Surrogate-model predictions

Task: estimate the surrogate r2SCAN+rVV10 result for F-43m BP(110) on Pnnm In4Te3(010).
Answer: work of separation 0.71 J/m²

Task: estimate the surrogate r2SCAN+rVV10 result for a cubic Ni₃Si(110)/cubic YbPd(111) stack.
Answer: work of separation 3.26 J/m²